A machine-learned model estimated all of the following values to approximate the stated functional; they are not calculations or measurements. Some random noise has been added.

The entry for Au(111)/O-ended PdCoO2(0001) (delafossite structure) with 6.3 atoms/nm² of F between film and substrate (remark: not checked against measurements) records the surrogate r2SCAN work of separation (relaxed separated slabs minus the joined interface, per unit area, with the impurity on its preferred side) as 0.2 J/m2.
Note on Bi(0001) on PtSi(111) (MnP structure) with 2.3e14 atoms/cm² of Si where the two meet (remark: not checked against measurements): film-substrate work of separation (including relaxation, with the impurity remaining on the surface where it is more stable) with surrogate r2SCAN is about 0.7 J/m2.
For W(110) on Ta2B(101) (CuAl2 structure) with B at 3/4 monolayer coverage trapped beneath the film (remark: this method has passed no lab check, and failed one on pairs that react), we find the surrogate r2SCAN+rVV10 relaxed separation work (lower of the values for leaving the impurity on the film or on the substrate) to be 5.56 J/m².
Q: What is the surrogate r2SCAN+rVV10 work of separation (relaxed, with the impurity staying on whichever surface gives the lower energy) for the Sn(100)/ZrSiO4(101) (zircon structure) junction incorporating O at a dose of 1.2e15 cm^-2 (remark: this method failed a lab check: a work of adhesion's change between two substrates)? A: 1.2 J/m².
With surrogate r2SCAN, the relaxed adhesion energy (work per area to split the interface, minimized over which surface keeps the impurity) for a layer of Cu(001) on a substrate of Pd2Si(11-21) (Fe2P structure) with Cl impurities at 1.4e15 cm⁻² sandwiched between them (remark: not checked against measurements) is 1.80 J/m2.
The value we adopt for the surrogate r2SCAN+rVV10 relaxed adhesion energy (work per area to split the interface, minimized over which surface keeps the impurity) of an overlayer of TiN(001) on ZrO2(100) (polar orthorhombic hafnia structure) with N at an areal density of 4.7 nm^-2 at the buried interface (remark: this method failed a lab check: a work of adhesion's change between two substrates) is 2.1 J/m2.
Based on surrogate r2SCAN+rVV10, the work of separation for the Pd(111)/HfO2(101) (tetragonal zirconia structure) interface after the addition of 0.14 ML of B (remark: this method failed a lab check: a work of adhesion's change between two substrates) is estimated at 1.9 J/m2.
Q: What is the surrogate r2SCAN interfacial work of separation for W(110)/Pd2Si(0001) (Fe2P structure) with 0.73 ML of C between film and substrate (remark: not checked against measurements)? A: about 2.00 J/m2.
The entry for NiSi(111) (MnP structure) covered first with 7.0e14 O atoms per square centimetre and then with NiAl(110) (remark: this method has passed no lab check, and failed one on pairs that react) records the surrogate r2SCAN+rVV10 relaxed separation energy per unit area as 1.8 J/m².
Modelling Mo(110) on rock salt-type KCl(001) with a sheet density of 1.2e15 Si atoms per cm² where the two meet (remark: not checked against measurements) with surrogate r2SCAN, one finds that the separation energy per unit area (after relaxation, impurity kept on the side that minimizes the energy) is 0.01 J/m².
Going by surrogate r2SCAN, the relaxed work of separation (impurity left on the energetically preferred surface) for Li(110) bonded to TaN-ended ε-Fe2N-type Ta2N(-12-11) with 3.9e14 atoms/cm² of S in between (remark: not checked against measurements) should be 1.50 J/m².
For the work of separation (relaxed separated slabs minus the joined interface, per unit area, with the impurity on its preferred side) for the Nb(110)/rutile-type SnO2(100) boundary decorated with 8.8 F atoms per square nanometre (remark: this method failed a lab check: a work of adhesion's change between two substrates), the surrogate r2SCAN+rVV10 value is 3.1 J/m2.
The surrogate r2SCAN+rVV10 data give the work of separation for Ti(0001) on rock salt-type HfC(001) with 5.6 atoms/nm² of N trapped beneath the film (remark: this method has passed no lab check, and failed one on pairs that react) as 2.9 J/m².
The work of separation (relaxed, with the impurity staying on whichever surface gives the lower energy) for LaB6(111) (calcium hexaboride structure) covered first with 1.0e15 N atoms per square centimetre and then with Al(111) (remark: this method has passed no lab check, and failed one on pairs that react), according to surrogate r2SCAN+rVV10, is about 1.36 J/m2.
For Sr(111) on anti-CdI2-type Ta2C(01-11) with C at a coverage of 2.11 ML between them (remark: this method has passed no lab check, and failed one on pairs that react), surrogate r2SCAN+rVV10 gives the work of separation as about 2.0 J/m².
